Surrogate-model predictions

Within estimated r2SCAN+rVV10, orthorhombic BaCO₃(001) on a tetragonal BaO₂(110) substrate is found to have a work of separation of 0.53 J/m². Within estimated r2SCAN+rVV10, TaN(101̄0) [P6̄m2] on an orthorhombic YCuS₂(100) substrate (remark: this method failed a lab check: work of separation) is found to have a work of separation of 0.32 J/m². I4/mmm In(101) on P4/nmm InBi(102) was studied in estimated r2SCAN+rVV10, where its work of separation equals 0.65 J/m². Within estimated r2SCAN+rVV10, hexagonal Dy(101̄0) on a cubic NdCd(111) substrate is found to have a work of separation of 2.15 J/m².